Estimated by a model fitted to DFT

Fm-3m Co(111) on Pnma Ni3B(001)
functional: estimated r2SCAN+rVV10
work of separation W_sep: 4.54 J/m^2